Estimates for ideal, clean interfaces

[ML-estimated r2SCAN+rVV10] trigonal La2O3(01-11) on cubic ThO2(111): interface separation energy = 1.5 J m⁻²
[ML-estimated r2SCAN+rVV10] cubic GaP(110) on orthorhombic Si2N2O(110): interface separation energy = 1 J m⁻²
[ML-estimated r2SCAN+rVV10] tetragonal TiAlN2(001) [rock salt (100)] on tetragonal Mo2N(001): interface separation energy = 4.7 J m⁻²
[ML-estimated r2SCAN+rVV10] hexagonal Be(10-10) on K2NiF4-type Ba2ZrS4(101) (remark: this method failed a lab check: work of separation): interface separation energy = 0.9 J m⁻²
[ML-estimated r2SCAN+rVV10] orthorhombic CuSe2(010) on triclinic HfZrO4(001) [baddeleyite (001)] (remark: this method failed a lab check: work of separation): interface separation energy = 0.5 J m⁻²
[ML-estimated r2SCAN+rVV10] hexagonal HfB2(10-11) on tetragonal PbF4(001) (remark: this method failed a lab check: work of separation): interface separation energy = 4.1 J m⁻²
[ML-estimated r2SCAN+rVV10] P-62m Pd2Si(11-21) on P63/mmc Cr2AlC(0001): interface separation energy = 4.3 J m⁻²
[ML-estimated r2SCAN+rVV10] P213 PdGa(110) on Fd-3m LaRh2(111): interface separation energy = 3.1 J m⁻²